Fm$\bar{3}$m Al(100)/F$\bar{4}$3m LuNiSb(110) by ML-r2SCAN+rVV10 with HSE06 band edges (remark: this method failed a lab check) => n-type Schottky barrier 0.14 eV
I4/mmm In(110) on P212121 KAs(001) by ML-r2SCAN+rVV10 with HSE06 band edges (remark: this method failed a lab check) => n-type Schottky barrier 0.87 eV
P6$_{3}$/mmc V$_{2}$AlC(0001)/Pnma Sb$_{2}$S$_{3}$(100) by ML-r2SCAN+rVV10 with HSE06 band edges (remark: this method failed a lab check) => n-type Schottky barrier 0.96 eV
Ccce AuSn$_{4}$(010)/F$\bar{4}$3m BP(100) by ML-r2SCAN+rVV10 with HSE06 band edges (remark: this method failed a lab check) => n-type Schottky barrier 1.30 eV
P63/mmc La(0001) on F-43m GaSb(110) by ML-r2SCAN+rVV10 with HSE06 band edges (remark: this method failed a lab check) => n-type Schottky barrier 0.43 eV
P2$_{1}$/m MoTe$_{2}$(001)/Pnma GeSe(100) by ML-r2SCAN+rVV10 with HSE06 band edges (remark: this method failed a lab check) => n-type Schottky barrier 1.09 eV
I4$_{1}$md NbAs(001)/P4/nmm NdOCl(001) by ML-r2SCAN+rVV10 with HSE06 band edges (remark: this method failed a lab check; 4f levels left out) => n-type Schottky barrier 1.58 eV
Fm$\bar{3}$m NbN(100)/Pm$\bar{3}$m LaAlO$_{3}$(110) by ML-r2SCAN+rVV10 with HSE06 band edges (remark: this method failed a lab check) => n-type Schottky barrier 0.58 eV
Pm$\bar{3}$m ScPd$_{3}$(100)/P$\bar{4}$m2 AlGaAs$_{2}$(100) [zincblende (110)] by ML-r2SCAN+rVV10 with HSE06 band edges (remark: this method failed a lab check) => n-type Schottky barrier 0.97 eV
Fm$\bar{3}$m AcH$_{2}$(111)/P$\bar{6}$2m CaP(10$\bar{1}$0) by ML-r2SCAN+rVV10 with HSE06 band edges (remark: this method failed a lab check) => n-type Schottky barrier 0.09 eV
β-Co(100)/rhombohedral RbLaS2(10-14) by ML-r2SCAN+rVV10 with HSE06 band edges (remark: this method failed a lab check) => n-type Schottky barrier 0.73 eV
P6/mmm YSi2(10-11) on Cmcm BaPdS2(110) by ML-r2SCAN+rVV10 with HSE06 band edges (remark: this method failed a lab check) => n-type Schottky barrier 0.07 eV
Fd$\bar{3}$m YRh$_{2}$(100)/P4/nmm SnO(001) by ML-r2SCAN+rVV10 with HSE06 band edges (remark: this method failed a lab check) => n-type Schottky barrier 0.01 eV
monoclinic molybdenum ditelluride (001)/potassium hexachloroplatinate (110) stack by ML-r2SCAN+rVV10 with HSE06 band edges (remark: this method failed a lab check) => n-type Schottky barrier 0.31 eV
Im$\bar{3}$m Ta(111)/I$\bar{4}$2d CuAlS$_{2}$(110) by ML-r2SCAN+rVV10 with HSE06 band edges (remark: this method failed a lab check) => n-type Schottky barrier 1.39 eV
Pm$\bar{3}$m MgAu(111)/R$\bar{3}$c Al$_{2}$O$_{3}$(0001) by ML-r2SCAN+rVV10 with HSE06 band edges (remark: this method failed a lab check) => n-type Schottky barrier 3.62 eV